Estimates, from a fitted model

Columns: ML-estimated mean atomic volume [Å³]; ML-estimated formation enthalpy [eV/atom]; ML-estimated thermal conductivity [W/(m K)]; ML-estimated Debye temperature θ_D [kelvin]; ML-estimated shear modulus μ [gigapascals]
Sc3Al7H3NF30 is 11.87, -3.59, 3.60, 513, 40.5
C4HfK6N4O3Sn2 is 20.3, -0.90, 1.51, 254, 16.5
Rb2ZrV6O18 is 16.20, -2.55, 1.97, 327, 22.6
YZnFe is 18.67, -0.23, 9.9, 290, 38.1
YBrO is 20.2, -3.31, 3.88, 261, 27.1
Br0.75Cl3CsCu0.25 is 32.3, -1.18, 0.51, 119, 4.30
NaH2C3SeCl2O4 is 14.98, -0.90, 1.39, 226, 7.1
Rb2Ho3Cl11 is 29.5, -2.55, 0.97, 174, 9.4
Tb6AsHO11 is 13.68, -3.32, 1.82, 385, 56
AsRe2O8 is 14.81, -1.49, 9.5, 264, 28.5
ZrCu3 is 14.33, -0.17, 31.4, 311, 43.4
LiGa5F5 is 15.12, -1.94, 8.6, 288, 21.8
CuHgAs3S6 is 22.1, -0.20, 0.88, 206, 15.0
CaH6Mo2K4O4 (P21/c) is 15.20, -1.19, 1.66, 299, 16.3
Cr3NO9 is 13.16, -1.51, 3.09, 361, 24.0
CoPH3O5 is 9.44, -1.66, 2.82, 476, 30.3